These calculated values have been blurred a little, so none is exact

## alpha-quartz germanium dioxide (space group P3_121), complex of Al incorporated on the Ge sublattice and N incorporated on the O sublattice
approximate HSE06 results
transition level ε(−/0) measured from the VBM: 3.16 eV

## wurtzite gallium nitride, complex of Sc incorporated on the Ga sublattice and a N vacancy defect
approximate HSE06 results
transition level ε(+/2+) measured from the VBM: 0.54 eV

## c-silicon, complex of a substitutional Al atom and a substitutional Se atom
approximate HSE06 results
transition level ε(0/+) measured from the VBM: 1.34 eV

## diamond-cubic germanium, complex of a substitutional N atom and a substitutional Si atom
approximate HSE06 results
transition level ε(0/+) measured from the VBM: -0.16 eV